Estimates, from a fitted model

ML-estimated atomic volume [Å³]
Ag1 Cu1 O9 P3 = 12.14
Cd2IP = 30.0
Fe2 H2 O9 Sb2 Zn1 = 10.30
Eu1 O9 P2 Sr1 V1 = 12.72
In1 O5 Tl5 = 19.43
Cd1 H2 S2 = 18.09
Co1 F6 Fe1 = 12.60
Ho8 Te1 = 30.2
B4 Ca3 Er2 O12 = 11.70
Br2 Co3 Se2 = 22.2
F1 Fe5 N10 Sr8 = 17.11
KFe0.05B0.95OF2 = 13.87
CuAl0.54Ga0.46O2 = 10.68
C1 Cl2 Eu2 = 25.2
AlAs3Br3N3Cl6 = 26.9
B8H6Se [P21] = 10.83